According to ML-r²SCAN, Ti4P3 on SiGe(110) has an interfacial energy γ of 1.19 J/m². At the ML-r²SCAN level, a TaV2/BeTe (001) stack shows an interfacial energy γ of 0.91 J/m². According to ML-r²SCAN, LaPd5 on H-terminated diamond(001) has an interfacial energy γ of 1.11 J/m². According to ML-r²SCAN, a ZrZn2/SiGe (110) stack has an interfacial energy γ of 0.29 J/m². According to ML-r²SCAN, a V2H/SiGe (110) stack has an interfacial energy γ of 0.73 J/m². According to ML-r²SCAN, Zr2Si on GaN(000-1) has an interfacial energy γ of -1.06 J/m². According to ML-r²SCAN, Nb3Te on AlGaN2(10-10) has an interfacial energy γ of 1.16 J/m². At the ML-r²SCAN level, a Pt3Te4/AlGaAs2 (001) stack shows an interfacial energy γ of 0.57 J/m². According to ML-r²SCAN, a ZrZn/β-Ga2O3 (100) stack has an interfacial energy γ of -2.80 J/m². At the ML-r²SCAN level, a Co2Si/AlN (0001) stack shows an interfacial energy γ of 2.56 J/m². At the ML-r²SCAN level, a ZrMo2/β-Ga2O3 (001) stack shows an interfacial energy γ of -1.97 J/m². At the ML-r²SCAN level, Pt5Ga3 on AlN(000-1) shows an interfacial energy γ of 1.58 J/m². At the ML-r²SCAN level, a Co2Si/AlGaSb2 (001) stack shows an interfacial energy γ of 1.31 J/m². At the ML-r²SCAN level, an Ag3Sb/GaAs (001) stack shows an interfacial energy γ of 0.65 J/m². At the ML-r²SCAN level, an Y2C/Si (110) stack, with Cl segregation shows an interfacial energy γ of -1.25 J/m². At the ML-r²SCAN level, an AuAl2/GaSb (001) stack shows an interfacial energy γ of 0.78 J/m².